Estimates, from a fitted model

compound | ML-estimated Debye temperature [K]
Ir7Ta3: 371
CoHIO4: 281
VBi2: 147
Ba2Co2LaSi6: 354
V0.87Ta0.13: 335
Zn2SmSb2: 225
SrGe12Ir4: 236
La6Si3Bi4O21: 341
LiSbP2O6: 330
SnMo2S8: 215
LaNi2Si0.5Ge1.5: 325
NbGaSn2: 257
KAgF2: 233
CsP4Cu2 (No. 62): 278
TbTeIn: 194
CoW3: 348
Yb4Ge23: 281
SrSn5: 179
Li3H6Ir: 418
Gd2Cd3Ge5: 244
Ca0.7Rb0.3SbO3: 459
SnAgGd: 254
Lu0.61Er0.39VO4: 409
Mg2GeAs2: 327